These calculated values have been blurred a little, so none is exact.

For reference, the approximate r²SCAN vacancy formation energy (VFE) for vacancy-assisted diffusion of substitutional Ag on Ti sites in Ti (P63/mmc, No. 194, hcp) is 2.25 eV.
The value we adopt for the approximate r²SCAN vacancy formation energy (VFE) of vacancy-assisted diffusion of substitutional Ni on Au sites in Au (remark: 2 of the search's elastic bands or relaxations gave no result, which could hide a lower path) is about 0.11 eV.
Note on vacancy-assisted diffusion of substitutional Cr on Ag sites in Ag: vacancy formation energy (VFE) with approximate r²SCAN is 1.31 eV.
Modelling Ge migration by the vacancy mechanism in Ta (Im-3m, bcc, on Ta's site, paired with a vacancy of Ta) with approximate r²SCAN, one finds that the vacancy formation energy (VFE) is about 3.11 eV.
Using approximate r²SCAN, we find that the vacancy formation energy (VFE) for Ag migration by the vacancy mechanism in Ti (P63/mmc, hcp, on Ti's site, paired with a vacancy of Ti) is 2.25 eV.
Here the vacancy formation energy (VFE) for vacancy-assisted diffusion of substitutional Mg on Rh sites in Rh is given by approximate r²SCAN as 2.05 eV.
For the vacancy formation energy (VFE) of Zn migration by the vacancy mechanism in Ru (P63/mmc, hcp, on Ru's site, paired with a vacancy of Ru), approximate r²SCAN yields about 2.92 eV.
The approximate r²SCAN result for the vacancy formation energy (VFE) of vacancy-assisted diffusion of substitutional Mo on Ag sites in Ag is 1.0 eV.
For a system consisting of vacancy-assisted diffusion of substitutional Ag on Al sites in Al, the approximate r²SCAN vacancy formation energy (VFE) is 1.0 eV.
For vacancy-assisted diffusion of substitutional Ti on Ir sites in Ir, the vacancy formation energy (VFE) expected from approximate r²SCAN is about 1.4 eV.
Property: vacancy formation energy (VFE); system: vacancy-assisted diffusion of substitutional Ni on Ag sites in Ag; approximate r²SCAN value: 0.78 eV.
In this work, the vacancy formation energy (VFE) for Ge migration by the vacancy mechanism in Al (Fm-3m, fcc, on Al's site, paired with a vacancy of Al) at the approximate r²SCAN level is about 0.9 eV.
For a system consisting of vacancy-assisted diffusion of substitutional Mg on Nb sites in Nb, the approximate r²SCAN vacancy formation energy (VFE) is 2.9 eV.
The predicted vacancy formation energy (VFE) for vacancy-assisted diffusion of substitutional vanadium on Ti sites in Ti (P63/mmc, No. 194, hcp) (remark: The search reached its limit of time before it had tried every likely hop, so a lower path is likelier than usual), using approximate r²SCAN, is 2.3 eV.
